- Ni2O6SnZr (R3): ML-r²SCAN+U rigidity modulus 86 GPa
- Ti3Sb on a H-terminated diamond(100) substrate: ML-r²SCAN with HSE06 band edges (remark: this method failed a lab check) n-type SBH 4.91 eV
- Ir (Fm-3m), Hf at infinite dilution: ML-r2SCAN solution energy relative to the elemental solute -2.50 eV
- Bi2Ge2Se5 (P-3m1): ML-r²SCAN and r²SCAN+rVV10 ion-clamped dielectric constant 23.0
- amorphous Mg-O-N (N/(N+O) = 0.23): ML-r2SCAN (remark: a learned potential made the glass) estimated energy gap including band tails 2.13 eV
- amorphous As–Sb–P (13 at.% As, 25 at.% Sb and 62 at.% P): ML-r²SCAN+rVV10 (remark: a learned potential made the glass) density ρ 4.05 g/cm³
- P63/mmc Re(10-10) on Pmn21 Cu2HgSiSe4(010): ML-r²SCAN+rVV10 with HSE06 band edges (remark: this method failed a lab check) n-type SBH 0.27 eV
- monolayer PtSe2 on WSi2(110): ML-r²SCAN+rVV10 unrelaxed work of adhesion 1.24 J m⁻²